| formula | symmetry | system | method | migration barrier [eV] |
|---|---|---|---|---|
| MgNi3Ge2 | P6/mmm | Ni migration by the vacancy mechanism, path: the easiest | ML-r2SCAN on a learned potential's paths | 1.04 |